{"compound": "NiSbAsO6", "space_group": "P-31c", "method": "ML-DFT-r2SCAN", "static dielectric constant": 11}
{"compound": "Zr0.56Y0.37Ti0.07O1.81 glass", "method": "ML-DFT-r2SCAN", "remark": "a learned potential made the glass", "static dielectric constant": 22}
{"compound": "W4Ca4BaO15", "space_group": "P1", "system": "(10-1) surface plane, from the bulk band edges", "method": "ML-r²SCAN+U", "ionization potential [eV]": 3.6}
{"compound": "W0.74Ge0.26O2.74 glass", "method": "ML-r²SCAN+rVV10", "remark": "a learned potential made the glass", "Young's modulus [GPa]": 38}
{"compound": "film of largely disordered AlPd on a-Al2O3", "method": "ML-DFT-r2SCAN", "remark": "a learned potential made the glass", "unrelaxed work of separation [J/m²]": 1.8}
{"compound": "C8H14CdO12", "space_group": "P-1", "method": "ML-DFT-HSE06", "predicted band gap [eV]": 4.3}
{"compound": "Zn15Rh2Ca2", "space_group": "R-3m", "method": "ML-DFT-r2SCAN", "plasma frequency [eV]": 3.8}
{"compound": "monolayer Bi2Te3 on Td-MoTe2", "method": "ML-r²SCAN+rVV10", "unrelaxed work of separation [J/m²]": 0.3}